Q: What does ML-r²SCAN give for Ag2ZnAsS4 (I-42m)?
A: The L* (CIELAB colour) is 55.7.

Task: estimate the ML-r²SCAN result for Ti<sub>4</sub>Al<sub>9</sub>Zn<sub>3</sub>Au<sub>16</sub> (P31m, trigonal).
Answer: L* (CIELAB colour) 80.1

Task: estimate the ML-r²SCAN result for orthorhombic Pt<sub>10</sub>GaIn<sub>3</sub>Tb (Cmc2<sub>1</sub>).
Answer: L* (CIELAB colour) 81.1

Task: estimate the ML-r²SCAN result for ZrRhAgLa (F-43m, cubic).
Answer: L* (CIELAB colour) 73.0

Task: estimate the ML-r²SCAN result for Hf<sub>2</sub>ZrAu<sub>6</sub> (C2/m, monoclinic).
Answer: L* (CIELAB colour) 75.0

Q: What does ML-r2SCAN+rVV10 give for Ti5ZrIn6 (C2/m)?
A: The L* (CIELAB colour) is 75.1.

Q: What does ML-r²SCAN give for Mg9Mn4Sn9Ir5Ru8 (P3m1)?
A: The L* (CIELAB colour) is 75.5.

Q: What does ML-r²SCAN give for La3IrPd2In2Sn (Pnma)?
A: The L* (CIELAB colour) is 75.6.